Rough figures, taken from calculations and perturbed at random.

The approximate HSE06 with spin–orbit coupling hole barrier from the first layer into the second for the In0.375Al0.625P/GaAs0.625P0.375 interface, strained to GaAs (001) is about -0.8 eV.
This section concerns a film of orthorhombic BaAu2P4(001) on cubic GaAs(110), whose work of separation in approximate r2SCAN+rVV10 is about 0.90 J/m².
System: an Y2In/ZnSe(001) Schottky contact (remark: this method failed its lab check); functional: approximate r2SCAN with HSE06 band edges; hole barrier: 2.1 eV.
If you need the lowest energy found relative to the nearest pair (charge -1, 3.74 Å apart) for a pair made of Ga-site Ca and N-site As (CaGa–AsN) in GaN (remark: As_N–Ca_Ga can rearrange into a lower defect), approximate r2SCAN gives -0.5 eV.
The approximate r2SCAN (VASP, on a learned potential's structure, grain ang: 15, mesh ang: 32, relaxed ang: 10) number for the segregation energy per defect of a Σ11(113) grain boundary in Mo with C in hole 2 is -2.62 eV.
Based on approximate r2SCAN, the lowest energy found relative to the nearest pair (charge -2, 3.79 Å apart) for a pair made of a Zn vacancy and O-site S (VZn–SO) in ZnO (remark: S_O–v_Zn can rearrange into a lower defect) is estimated at 0.84 eV.
